Machine-learning estimates, not calculations

At the surrogate DFT-HSE06 level, Cr_i–W_Al in 2H-aluminum nitride (remark: shallow levels aren't counted) shows a transition level ε(4+/3+) measured from the VBM of 0.92 eV.